Machine-learning estimates, not calculations

trigonal SiO2(01-11) deposited on hexagonal BeO(11-20) by estimated r2SCAN+rVV10 → work of separation 1.45 J/m²